Surrogate-model predictions

crystal & case & theory & remark & transition level above valence band (+1/-1) [eV] \\
\hline
ferroelectric orthorhombic HfO2 & In_Hf-O_i associate & ML-HSE06 hybrid DFT & shallow levels aren't counted & 1.21 \\